Machine-learning estimates, not calculations

orthorhombic Pt$_{2}$Ge$_{3}$(201)/cubic CaO(100); ML-r2SCAN+rVV10 (remark: this method failed a lab check: work of separation); separation work: 0.97 J m⁻²